Surrogate-model predictions

formula & method & remark & W$_{sep}$ [J m-2] \\
\hline
orthorhombic copper germanium telluride (101) on a hexagonal indium nitride (0001)A substrate & estimated r2SCAN+rVV10 & this method failed a lab check: work of separation & 2.32 \\
hexagonal hafnium(0001) on a perovskite lanthanum rhodate (100) substrate & estimated r2SCAN+rVV10 & this method failed a lab check: work of separation & 6.43 \\